Estimates, from a fitted model

For each compound: ML-estimated band gap [electron volts]; ML-estimated characteristic Debye temperature [K]; ML-estimated melting temperature [K]; ML-estimated modulus of compression [GPa]
AgMg2In0.01Al0.99S4 (I-42m) = 3.44 310 1468 65
CsSn0.3Ge0.7Br3 = 2.23 140 695 15.2
Sr0.8Ba1.2YFeO5 = 2.21 400 1956 111
SrTlAuGeSe4 = 1.61 160 1022 31.8
Ag6GeSeO8 = 1.49 240 969 83
BaAg2SiSe3S = 1.95 190 1194 42.5
SnH7Br3NO5F = 2.91 200 406 15.0
KNa0.75Li0.25TiO3 = 3.92 430 1200 63
terbium silver telluride TbAg9Te6 = 0.48 150 1177 52
O3GeSe5.5I0.5 = 2.24 190 645 20.2
barium aluminum iron oxide Ba2AlFeO5 = 2.65 390 1910 100
Ce3Si2Se8I = 2.11 210 1486 45.2
TbGa0.98Al0.02O3 = 5.10 510 2005 188
vanadium tin oxide V3Sn2O9 = 1.21 540 1854 179
SrPO3 = 6.70 400 1584 68
intermetallic TaRhSn = 1.37 310 1896 167
Ce2Lu2Fe2P2O5 = 0.66 340 1989 115
InP0.6N0.4 = 0.71 320 1301 86
potassium cesium fluoride K0.05Cs0.95F = 9.68 170 944 24.7
Ba2LuNb4O15Tm = 3.83 390 1870 122
Sr4LiIn5S12 = 2.84 250 1329 46.2
KCl2 = 3.36 180 517 13.5
PbO0.05Te0.45Se0.35S0.15 = 0.37 170 1133 45.4
Li0.5Zn0.5Ge0.73Ga1.27N3 = 3.22 590 1759 160